Values estimated by a neural network for real and hypothetical materials:

With ML-r²SCAN+rVV10, we obtain for a-Mg0.93Si0.07O1.07 (remark: a learned potential made the glass) an E_form of -2.9 eV atom⁻¹. Calculations on the In0.25Ga0.75As0.3125Sb0.6875/In0.5Al0.5As heterojunction on a (001) GaSb substrate with ML-HSE06+SOC (remark: this method failed a lab check) yield a valence band offset ΔEv (positive if lower in the second layer) of 0.6 eV. With ML-DFT (r2SCAN), we obtain for CaY6Sn3Ge3 (C2221) an E_f of -0.9 eV atom⁻¹. With ML-r²SCAN+rVV10, we obtain for Pb2ThCl8 (Pmma) an E_f of -1.9 eV atom⁻¹. Calculations on MoGa on amorphous HfSiO4 with ML-DFT (r2SCAN) (remark: a learned potential made the glass; this method failed a lab check) yield an effective metal work function of 4.3 eV. With ML-r²SCAN on a learned potential's paths, we obtain for migration of the niobium vacancy in monoclinic Na3NbF8 (No. 15) (ion charge: 2, path: the easiest) a migration barrier of 2.1 eV. Calculations on AuGa2/CdS(000-1) with ML-r²SCAN with HSE06 band edges (remark: this method failed a lab check) yield an n-type SBH of 0.3 eV. Calculations on triclinic ordered K1.75Na0.25Ca2O3 (No. 1) with ML-DFT (r2SCAN) yield an ion-clamped dielectric constant (r²SCAN) of 3.1. With ML-r²SCAN+rVV10 with HSE06 band edges, we obtain for the P63/mmc Ti2AlN(0001)/I41/amd HfSiO4(101) interface (remark: this method failed a lab check) an n-type SBH of 2.4 eV. With ML-r²SCAN+rVV10, we obtain for tetragonal Ag3Ga2P3 (No. 81) an E_f of -0.1 eV atom⁻¹. With ML-r²SCAN+U, we obtain for CuFe2Se3O12 (P-1) an average electron effective mass of 16 m₀. Calculations on monoclinic Ca(SZrN)2 (No. 15) with ML-DFT (r2SCAN) (remark: without LO-TO splitting) yield a highest phonon wavenumber at q = 0 (without LO–TO splitting) of 651 1/cm. Calculations on nitrogen replacing selenium in tetragonal YPSe4 (No. 112) with ML-r²SCAN+rVV10 with HSE06 band edges (remark: further charges may be stable) yield a transition level ε(0/−) measured from the VBM of 0.5 eV. With ML-DFT (r2SCAN), we obtain for tetragonal Lu3Si2 (No. 127) a bulk elastic modulus of 87 GPa. Calculations on Pb(001) on top of BaWO4(001) (scheelite type) with ML-r²SCAN+rVV10 with HSE06 band edges yield an n-type SBH of 2.1 eV. Calculations on orthorhombic ScGe3 (No. 65) with ML-DFT (r2SCAN) yield a shear modulus of 54 GPa.